Machine-learning estimates, not calculations

surrogate r²SCAN+rVV10 run on orthorhombic Ti6Ge5(010)/tetragonal zinc germanium phosphide (110) (remark: this method failed a lab check: work of separation) finished: work of separation = 1.79 J/m²
surrogate r²SCAN+rVV10 run on cubic LaRh2(100)/body-centered cubic molybdenum(111) finished: work of separation = 3.9 J/m²
surrogate r²SCAN+rVV10 run on face-centered cubic aluminum(100)/hexagonal SrCuAs(11-20) (remark: this method failed a lab check: work of separation) finished: work of separation = 1.35 J/m²
surrogate r²SCAN+rVV10 run on cerium(001) on a Sr-terminated strontium molybdate(IV) (001) substrate (remark: this method has passed no lab check, and failed one on pairs that react) finished: work of separation = 1.38 J/m²
surrogate r²SCAN+rVV10 run on tetragonal Zr2Ni(101)/trigonal silver subfluoride (10-10) finished: work of separation = 3.47 J/m²
surrogate r²SCAN+rVV10 run on indium(101) on a molybdenum diboride (01−12) substrate (remark: this method has passed no lab check, and failed one on pairs that react) finished: work of separation = 2.3 J/m²
surrogate r²SCAN+rVV10 run on tetragonal silver aluminum sulfide (103)/tetragonal copper cadmium germanium selenide (103) finished: work of separation = 1.46 J/m²
surrogate r²SCAN+rVV10 run on tetragonal trinickel phosphide (101)/corundum-type Mg4Nb2O9(0001) (remark: this method failed a lab check: work of separation) finished: work of separation = 1.12 J/m²